amorphous As57B43 oxide was studied in ML-r2SCAN+rVV10 (remark: a learned potential made the glass), where its mean coordination of the cations equals 3.8. amorphous 72.4ZnO–14.9Ga$_2$O$_3$–12.6GeO$_2$ (mol%) was studied in ML-r2SCAN+rVV10 (remark: a learned potential made the glass), where its mean coordination of the cations equals 4.3. amorphous 47.1Al$_2$O$_3$–36.8MgO–16.2HfO$_2$ (mol%) was studied in ML-r2SCAN+rVV10 (remark: a learned potential made the glass), where its mean coordination of the cations equals 4.8. amorphous Si56S44 oxide was studied in ML-r2SCAN+rVV10 (remark: a learned potential made the glass), where its mean coordination of the cations equals 4.1. Within ML-r2SCAN+rVV10, amorphous 56.8SiO$_2$–26.3CaO–11.6TiO$_2$–5.3Al$_2$O$_3$ (mol%) (remark: a learned potential made the glass) is found to have a mean coordination of the cations of 4.7. Within ML-r2SCAN+rVV10, a-Sr$_{0.27}$Hf$_{0.27}$Bi$_{0.25}$Al$_{0.21}$O$_{0.766}$N$_{0.49}$ (remark: a learned potential made the glass) is found to have a mean coordination of the cations of 5.1. amorphous 57HfO$_2$–27ZrO$_2$–16GeO$_2$ (mol%) was studied in ML-r2SCAN+rVV10 (remark: a learned potential made the glass), where its mean coordination of the cations equals 6.1. a-Zr$_{0.53}$P$_{0.47}$O$_{0.894}$N$_{0.894}$ was studied in ML-r2SCAN+rVV10 (remark: a learned potential made the glass), where its mean coordination of the cations equals 5.1. Within ML-r2SCAN+rVV10, amorphous In43W31Ge21Si5 oxide (remark: a learned potential made the glass) is found to have a mean coordination of the cations of 5.1. amorphous La47Al29Ta24 oxide was studied in ML-r2SCAN+rVV10 (remark: a learned potential made the glass), where its mean coordination of the cations equals 6.1. amorphous 71.4SnO$_2$–9.9Ga$_2$O$_3$–12.1WO$_3$–6.6MgO (mol%) was studied in ML-r2SCAN+rVV10 (remark: a learned potential made the glass), where its mean coordination of the cations equals 5.6. a-Sr–Zr–Si–O–N (17.8 at.% Sr, 15.8 at.% Zr, 6.9 at.% Si, 52.4 at.% O and 7.1 at.% N) was studied in ML-r2SCAN+rVV10 (remark: a learned potential made the glass), where its mean coordination of the cations equals 5.8. amorphous 49.2ZnO–43.9ZrO$_2$–7Bi$_2$O$_3$ (mol%) was studied in ML-r2SCAN+rVV10 (remark: a learned potential made the glass), where its mean coordination of the cations equals 5.3. amorphous 62.1ZnO–25.5In$_2$O$_3$–12.4P$_2$O$_5$ (mol%) was studied in ML-r2SCAN+rVV10 (remark: a learned potential made the glass), where its mean coordination of the cations equals 4.7. a-TeO$_{1.31}$N$_{0.46}$ was studied in ML-r2SCAN+rVV10 (remark: a learned potential made the glass), where its mean coordination of the cations equals 4.3. amorphous Zn54Ga29Mg17 oxide was studied in ML-r2SCAN+rVV10 (remark: a learned potential made the glass), where its mean coordination of the cations equals 4.3. amorphous Al51Hf26Si23 oxynitride with 50% N was studied in ML-r2SCAN+rVV10 (remark: a learned potential made the glass), where its mean coordination of the cations equals 4.6. amorphous Ag93B7 oxynitride with 22% N was studied in ML-r2SCAN+rVV10 (remark: a learned potential made the glass), where its mean coordination of the cations equals 4.9. Within ML-r2SCAN+rVV10, amorphous Al41Mg37Ti20Zr2 oxide (remark: a learned potential made the glass) is found to have a mean coordination of the cations of 4.9. Within ML-r2SCAN+rVV10, amorphous 61.4SnO$_2$–13.6In$_2$O$_3$–25SiO$_2$ (mol%) (remark: a learned potential made the glass) is found to have a mean coordination of the cations of 5.4. Within ML-r2SCAN+rVV10, amorphous B36La31Al19Si14 oxynitride with 50% N (remark: a learned potential made the glass) is found to have a mean coordination of the cations of 4.6. Within ML-r2SCAN+rVV10, amorphous 88.9TiO$_2$–11.1Ta$_2$O$_5$ (mol%) (remark: a learned potential made the glass) is found to have a mean coordination of the cations of 5.7. Within ML-r2SCAN+rVV10, amorphous 37.9Ga$_2$O$_3$–44.1SiO$_2$–17.9WO$_3$ (mol%) (remark: a learned potential made the glass) is found to have a mean coordination of the cations of 4.3. Within ML-r2SCAN+rVV10, amorphous 43GeO$_2$–18.1Ta$_2$O$_5$–16.1Al$_2$O$_3$–22.8SiO$_2$ (mol%) (remark: a learned potential made the glass) is found to have a mean coordination of the cations of 4.5.